## cubic InAs(110)/cubic K2S(111) heterojunction
ML-r²SCAN+rVV10 with HSE06 band edges results
VBO (film relative to the substrate): 0.20 eV

## hexagonal GaN(11-20)/cubic SrN2O6(100) heterojunction
ML-r²SCAN+rVV10 with HSE06 band edges results
VBO (film relative to the substrate): 2.90 eV

## rhombohedral MgTiO3(10-14)/cubic Ge(111) heterojunction
ML-r²SCAN+rVV10 with HSE06 band edges results
VBO (film relative to the substrate): -4.29 eV

## rhombohedral CaSnO3(01-12)/rhombohedral Ba3V2O8(01-12) heterojunction
ML-r²SCAN+rVV10 with HSE06 band edges results
VBO (film relative to the substrate): 0.24 eV

## orthorhombic La4O4Se3(110)/tetragonal SeO2(100) heterojunction
ML-r²SCAN+rVV10 with HSE06 band edges results
VBO (film relative to the substrate): 3.24 eV

## cubic CsCl(110)/cubic InAs(110) heterojunction
ML-r²SCAN+rVV10 with HSE06 band edges results
VBO (film relative to the substrate): -3.13 eV

## cubic ScNiSb(110)/rhombohedral Al4C3(0001) heterojunction
ML-r²SCAN+rVV10 with HSE06 band edges results
VBO (film relative to the substrate): 1.37 eV

## cubic AlP(110)/hexagonal MoTe2(0001) heterojunction
ML-r²SCAN+rVV10 with HSE06 band edges results
VBO (film relative to the substrate): -1.02 eV

## Fm-3m LiCl(100) on Pm-3m Ca3SnO(100)
ML-r²SCAN+rVV10 with HSE06 band edges results
VBO (film relative to the substrate): -6.32 eV

## Fm-3m NaCl(100) on Fm-3m TbN(100)
ML-r²SCAN+rVV10 with HSE06 band edges results
remark: 4f levels left out
VBO (film relative to the substrate): -4.04 eV

## tetragonal MgF2(100)/tetragonal BaMoO4(001) heterojunction
ML-r²SCAN+rVV10 with HSE06 band edges results
VBO (film relative to the substrate): -2.28 eV

## P21/c BaO2H2(001) on F-43m ZnTe(100)
ML-r²SCAN+rVV10 with HSE06 band edges results
VBO (film relative to the substrate): -2.89 eV

## tetragonal ZrSiO4(100)/tetragonal CuGaS2(101) heterojunction, coincidence cell 2
ML-r²SCAN+rVV10 with HSE06 band edges results
VBO (film relative to the substrate): -3.50 eV

## orthorhombic ZrGeTe4(010)/rhombohedral RbLaO2(10-14) heterojunction
ML-r²SCAN+rVV10 with HSE06 band edges results
VBO (film relative to the substrate): 0.98 eV

## Pnma YF3(101) on I41/a BaWO4(112)
ML-r²SCAN+rVV10 with HSE06 band edges results
VBO (film relative to the substrate): -2.31 eV

## tetragonal CdZnTe2(112) [zincblende (110)]/hexagonal MoS2(0001) heterojunction, coincidence cell 2
ML-r²SCAN+rVV10 with HSE06 band edges results
VBO (film relative to the substrate): 0.33 eV

## R-3m RbNdO2(10-14) on R-3c LaAlO3(01-12), fit 3
ML-r²SCAN+rVV10 with HSE06 band edges results
remark: 4f levels left out
VBO (film relative to the substrate): -0.19 eV

## hexagonal CaAgP(0001)/trigonal TiS2(0001) heterojunction
ML-r²SCAN+rVV10 with HSE06 band edges results
VBO (film relative to the substrate): 0.55 eV

## tetragonal BaTiO3(100)/cubic HoNiSb(110) heterojunction
ML-r²SCAN+rVV10 with HSE06 band edges results
remark: 4f levels left out
VBO (film relative to the substrate): -3.21 eV

## InSe(0001) (P63/mmc)/monoclinic CaTiSiO5(100) heterojunction
ML-r²SCAN+rVV10 with HSE06 band edges results
VBO (film relative to the substrate): 2.61 eV

## orthorhombic Ta3N5(110)/cubic MgSe(100) heterojunction
ML-r²SCAN+rVV10 with HSE06 band edges results
VBO (film relative to the substrate): -0.73 eV

## trigonal Te(10-10)/monoclinic ScTaO4(110) heterojunction
ML-r²SCAN+rVV10 with HSE06 band edges results
VBO (film relative to the substrate): 3.32 eV

## orthorhombic KNbO3(100)/orthorhombic SrBi2Ta2O9(100) heterojunction
ML-r²SCAN+rVV10 with HSE06 band edges results
VBO (film relative to the substrate): -0.15 eV

## rhombohedral RbLuS2(10-14)/trigonal CaMg2As2(0001) heterojunction
ML-r²SCAN+rVV10 with HSE06 band edges results
VBO (film relative to the substrate): -1.75 eV